Machine-learning estimates for real and hypothetical materials

Compound & Symmetry & Method & Result \\
\hline
monoclinic CsAsS$_{3}$ & P2$_{1}$ & ML-r2SCAN+rVV10 shifted to the HSE06 gap & predicted onset–gap separation (E$_{onset}$ − E$_{gap}$) 0.141 eV \\
orthorhombic Ba$_{2}$GaNSb & Pmmn & ML-r2SCAN+rVV10 & ħω of the lowest plasmon 8.1 eV \\
orthorhombic Sr$_{8}$CuSnBi$_{8}$ & Imma & ML-r2SCAN+rVV10 & imaginary part of the relative permittivity at 633 nm 11.2 \\
triclinic TlAs$_{2}$PF$_{12}$ & P$\bar{1}$ & ML-r2SCAN+rVV10 & minimum phonon thermal conductivity 0.481 W/m·K \\